Output of a DFT surrogate for real and hypothetical materials.

crystal  symmetry  case  theory  remark  result
Ga1 Ta1  Pmma  Ga and Ta on each other's sites, charge: 0  ML-DFT-r2SCAN  -  formation energy of a pair of neighbouring anti-site defects 2.1 eV
amorphous Cr85Ti15 oxide  -  -  ML-r2SCAN+rVV10  a learned potential made the glass  formation energy -2.2 eV atom⁻¹
Co14 Hf14 Sb10 Sn7 Th5  I$\bar{4}$c2  -  ML-DFT-r2SCAN  -  estimated bandgap energy 0.2 eV
Au1 F5 Pb1  C2/c  -  ML-DFT-r2SCAN  without LO-TO splitting  highest optical phonon frequency at Γ 538 1/cm
I-42d SiO2(001) on C2/m CuAl(10-1)  -  -  ML-r2SCAN+rVV10  this method failed a lab check  work of separation 2.0 J m-2
In8 Ir2 Sc1 Y3  Fd$\bar{3}$m  -  ML-r2SCAN+rVV10  -  ΔE$_{f}$ -0.6 eV atom⁻¹
amorphous Ge47Al44Cu9 oxide  -  -  ML-r2SCAN with HSE06's shift  a learned potential made the glass; this method failed a lab check  estimated optical band gap (Tauc) 4.3 eV
N1 Th2 Ti1  Immm  interstitial nitrogen diffusion, path: the easiest  ML-r2SCAN on a learned potential's paths  -  E$_{mig}$ 1.1 eV
Tl2Y2ZrS6  R3c  -  ML-r2SCAN+rVV10  -  conduction-band effective mass 1.4 mₑ
ordered W$_{0.75}$Mo$_{0.25}$C(110)  Fmm2  -  ML-RPBE  -  E$_{ad}$ of O using RPBE -1.2 eV
Al3 Rh8 Ru4 Sn6 Y6  I4mm  -  ML-DFT-r2SCAN  -  ω$_{p}$ 2.6 eV
HfZr3N4  C2/c  -  ML-DFT-r2SCAN  -  ω$_{p}$ 7.6 eV
P2O5  P212121  -  ML-GW (G0W0@r2SCAN)  -  estimated bandgap energy 9.0 eV
a-Hf–Al–Lu–O (20.8 at.% Hf, 11.5 at.% Al, 3.6 at.% Lu and 64.2 at.% O)  -  -  ML-r2SCAN+rVV10  a learned potential made the glass  mass density 7.9 g cm⁻³
Ge3Te4  P212121  (111) surface  ML-DFT-r2SCAN  -  γ$_{surf}$ 0.2 J m-2
Be1 O3 Zn2  Imm2  Li$_{\mathrm{Be}}$ center  ML-DD-RSH-CAM  further charges may be stable  (+/0) defect level above the top of the valence band 1.0 eV